According to ML-r2SCAN, LiAgCdSnSe2Te2 (space group C2) (temperature: 300) has a r2SCAN-BTE orientationally averaged lattice thermal conductivity at 300 K in the isotopically pure limit of 1.52 W/(m K).